ML-r2SCAN gives ordered AlCo9Si1.5Ge2.5 (space group #156) a ΔH_f of -0.17 eV per atom.